Surrogate-model predictions

Calculations on P4/nmm HfSiS(001) on Pm-3m LaCd(100) with surrogate r2SCAN+rVV10 yield a work per unit area to separate the interface into two free surfaces of 1.65 J m⁻².
With surrogate r2SCAN+rVV10, we obtain for NbP(101) grown on Pd2Ge(11-21) a work per unit area to separate the interface into two free surfaces of 2.71 J m⁻².
Calculations on Ni3S2(10-11) grown on Pb(100) with surrogate r2SCAN+rVV10 yield a work per unit area to separate the interface into two free surfaces of 1.05 J m⁻².
Calculations on MgB2(0001) grown on cubic CdS(111)A with surrogate r2SCAN+rVV10 (remark: this method failed a lab check: work of separation) yield a work per unit area to separate the interface into two free surfaces of 1.25 J m⁻².
Calculations on Cu3Al(100) grown on ScAl3(111) with surrogate r2SCAN+rVV10 yield a work per unit area to separate the interface into two free surfaces of 2.71 J m⁻².
With surrogate r2SCAN+rVV10, we obtain for Fm-3m NdTe(100) on C2/m BiSe2(100) (remark: this method failed a lab check: work of separation) a work per unit area to separate the interface into two free surfaces of 1.18 J m⁻².
Calculations on CoGa(110) grown on YAg(110) with surrogate r2SCAN+rVV10 yield a work per unit area to separate the interface into two free surfaces of 2.84 J m⁻².
With surrogate r2SCAN+rVV10, we obtain for Pt3Sn(111) on top of PbF2(111) (remark: this method failed a lab check: a work of adhesion's change between two substrates) a reversible work per unit area to separate the interface into two free surfaces of 0.73 J m⁻².